Estimates, from a fitted model

Columns: ML-estimated band gap [eV]; ML-estimated melting temperature [K]; ML-estimated formation enthalpy [eV/atom]; ML-estimated highest phonon frequency [meV]; ML-estimated high-frequency dielectric constant
YK3Ag2O4 (#72): 2.6 1123 -1.72 69.2 3.6
BaAg2Se3O11: 3.1 816 -1.10 112 3.2
Bi18Zn4Ba21: 0.34 1338 -0.99 19.1 11
AgSn0.72Sb0.28Se2 (#225): 0.69 903 -0.29 23.5 16
Bi2Cd3Br8Se2: 2.5 749 -0.81 25.1 5.6
LaBaCrO4 (I4/mmm): 2.9 2232 -3.14 80.9 4.6
BiKRb2Cl6: 3.3 852 -1.75 32.3 3.0
Mn0.296Zn0.003Fe2.666O4: 1.6 1681 -1.72 82.0 6.0
Hg0.9Cd0.1O: 2.1 857 -0.56 76.9 5.4
MnSn3GeAs4: 0.39 844 -0.17 31.0 19
Ba0.4Zn0.6SiAg2S4: 2.9 1246 -0.79 67.8 5.5
Sc2P3H3S9: 2.8 789 -0.78 195 4.9
K3Ta3Bi2O12: 3.3 1523 -2.47 103 4.6
La4TiSe4O4: 0.51 1838 -2.94 68.2 6.9
Cs2Pt2.9Cd0.1S4: 1.9 1228 -0.80 49.4 5.8
Pd3Bi6S10I: 0.73 1040 -0.36 40.0 14